A machine-learned model estimated all of the following values to approximate the stated functional; they are not calculations or measurements. Some random noise has been added.

For a system consisting of the dopant-decorated vacancy BAlV in Ge (germanium), the estimated HSE total complex binding energy (summed formation energies of the neutral constituents minus that of the neutral cluster) is about 0.6 eV.
For a vacancy of Be next to Bi on Be's site in wurtzite BeO (P63mc), we find the estimated HSE Eb (positive = bound) for neutral defects to be 7.9 eV.
Estimated HSE | H on Ge's site next to interstitial Co in zinc-blende SiGe (F-43m, an ordered alloy) | binding energy Eb (positive = bound) for neutral defects | 3.6 eV
For the Zr–Li complex (Zr_C–Li_C) in diamond (C), the estimated HSE E_bind (> 0 is attractive) for neutral pair from neutral constituents is 6.68 eV.
This section concerns Ag (111) on OsO2 (101) with 5.1e14 atoms/cm² of Al between them (remark: this method has passed no lab check, and failed one on pairs that react), whose relaxed work of adhesion in estimated r2SCAN+rVV10 is 1.58 J/m².
Entry for Sr on Al's site next to interstitial B in wurtzite AlN (P63mc): estimated HSE E_b (> 0 is attractive) for neutral defects = about 4.67 eV.
